A fitted model's guesses for possibly hypothetical materials:

[ML-HSE06+SOC] interface of AlAs0.9375P0.0625 with GaAs on CdS(001) (remark: this method failed a lab check): valence band lineup (AlAs0.9375P0.0625 measured from GaAs) = -0.60 eV
[ML-HSE06+SOC] interface of InAs with In0.5Al0.3125Ga0.1875As on InP(001) (remark: this method failed a lab check): valence band lineup (InAs measured from In0.5Al0.3125Ga0.1875As) = 0.31 eV
[ML-HSE06+SOC] In0.5Al0.5As/AlAs on In0.5Al0.5As0.625Sb0.375(001) (remark: this method failed a lab check): valence band lineup (In0.5Al0.5As measured from AlAs) = 0.07 eV
[ML-HSE06+SOC] interface of In0.1875Al0.375Ga0.4375As with In0.625Al0.1875Ga0.1875As0.5Sb0.5 on Al0.5625Ga0.4375Sb(001) (remark: this method failed a lab check): valence band lineup (In0.1875Al0.375Ga0.4375As measured from In0.625Al0.1875Ga0.1875As0.5Sb0.5) = -0.14 eV
[ML-HSE06+SOC] In0.875Ga0.125As/AlP0.375Sb0.625 on In0.6875Al0.3125P(001) (remark: this method failed a lab check): valence band lineup (In0.875Ga0.125As measured from AlP0.375Sb0.625) = 0.05 eV
[ML-HSE06+SOC] interface of ZnTe with Al0.1875Ga0.8125Sb on GaSb(001) (remark: this method failed a lab check): valence band lineup (ZnTe measured from Al0.1875Ga0.8125Sb) = -0.65 eV
[ML-HSE06+SOC] interface of ZnSe with In0.1875Ga0.8125As on In0.25Al0.75As(001) (remark: this method failed a lab check): valence band lineup (ZnSe measured from In0.1875Ga0.8125As) = -0.86 eV
[ML-HSE06+SOC] interface of In0.0625Al0.875Ga0.0625N with Mg0.1875Zn0.8125O on ZnO(0001) (remark: this method failed a lab check): valence band lineup (In0.0625Al0.875Ga0.0625N measured from Mg0.1875Zn0.8125O) = -0.29 eV